Estimates for ideal, clean interfaces

[ML-r2SCAN+rVV10] cubic Na(100)/orthorhombic YF3(010) junction (remark: this method failed a lab check: work of separation): work of separation = 0.41 J/m²
[ML-r2SCAN+rVV10] cubic LaPd3(110)/cubic Fe(100) junction: work of separation = 2.92 J/m²
[ML-r2SCAN+rVV10] cubic ScAl3(100)/orthorhombic V2B3(010) junction: work of separation = 5.07 J/m²
[ML-r2SCAN+rVV10] cubic Fe(110)/tetragonal Pt2Si(101) junction: work of separation = 3.54 J/m²
[ML-r2SCAN+rVV10] Pm-3m ErMg(111) on I4/mmm Ca4As2O(001) (remark: this method failed a lab check: work of separation): work of separation = 1.25 J/m²
[ML-r2SCAN+rVV10] Zr(0001) bonded to SrMoO4(001) (remark: this method failed a lab check: a work of adhesion's change between two substrates): work of separation = 2.2 J/m²
[ML-r2SCAN+rVV10] tetragonal FeNi(100)/rhombohedral B6O(01-12) junction (remark: this method failed a lab check: work of separation): work of separation = 3.46 J/m²
[ML-r2SCAN+rVV10] cubic LuMg(100)/cubic TiN(100) junction: work of separation = 2.05 J/m²
[ML-r2SCAN+rVV10] cubic GeTe(110)/cubic BN(110) junction: work of separation = 0.33 J/m²
[ML-r2SCAN+rVV10] rhombohedral Ni3C(01-12)/orthorhombic PbCl2(001) junction (remark: this method failed a lab check: work of separation): work of separation = 1.32 J/m²
[ML-r2SCAN+rVV10] hexagonal MgB2(0001)/monoclinic Ni3Sn4(20-1) junction: work of separation = 2.98 J/m²
[ML-r2SCAN+rVV10] cubic CaS(100)/orthorhombic NdScO3(101) junction: work of separation = 1.28 J/m²
[ML-r2SCAN+rVV10] cubic PrB6(111)/hexagonal MgMoN2(0001) junction (remark: this method failed a lab check: work of separation): work of separation = 1.88 J/m²
[ML-r2SCAN+rVV10] hexagonal Ti2AlC(0001)/orthorhombic ZrGe2(010) junction: work of separation = 4.92 J/m²
[ML-r2SCAN+rVV10] Sc(0001) bonded to baddeleyite-structured ZrO2(001) (remark: this method failed a lab check: a work of adhesion's change between two substrates): work of separation = 2.68 J/m²
[ML-r2SCAN+rVV10] orthorhombic KAs(010)/hexagonal Al5C3N(0001) junction: work of separation = 0.32 J/m²